Machine-learning estimates, not calculations

Task: estimate the ML-predicted hybrid DFT (HSE06) result for a defect pair of a Sb dopant on a Ga site and a C dopant on a Ga site in GaN.
Answer: binding energy (positive if they attract) (between neutral defects) 1.26 eV

Task: estimate the estimated hybrid DFT (HSE06) result for a defect pair of interstitial O and a Nb dopant on an Y site in bixbyite Y2O3.
Answer: binding energy (positive if they attract) (Nb_Y(+2) + O_i(0) → Nb_Y–O_i(+2)) 0.29 eV

Q: What does estimated hybrid DFT (HSE06) give for a defect pair of a C interstitial and a N dopant on an O site in monoclinic ZrO2 (remark: shallow levels aren't counted)?
A: The transition level above valence band (0/-1) is 3.41 eV.

Task: estimate the estimated hybrid DFT (HSE06) result for a defect pair of a Sr dopant on a Si site and a Hf dopant on a Si site in β-Si3N4 (remark: shallow levels aren't counted).
Answer: transition level above valence band (0/-1) 1.75 eV

Q: What does ML-estimated DFT (r2SCAN) give for I migration by the interstitial mechanism in ZnO (space group P63mc) (wurtzite, charge +1)?
A: The migration barrier is 0.6 eV.

Task: estimate the surrogate hybrid DFT (HSE06) result for a defect pair of a Te dopant on an O site and a Se dopant on an O site in ceria (CeO2) (space group Fm-3m).
Answer: binding energy (positive if they attract) (between neutral defects) 0.61 eV

Task: estimate the surrogate hybrid DFT (HSE06) result for Si on O's site next to interstitial H in alpha-SnO (space group P4/nmm).
Answer: binding energy (positive if they attract) (Si_O(+4) + H_i(+1) → Si_O–H_i(+5)) -0.31 eV

Task: estimate the estimated DFT (r2SCAN) result for vacancy-assisted diffusion of substitutional N on C sites in 3C-SiC (net charge 0).
Answer: migration barrier 3.91 eV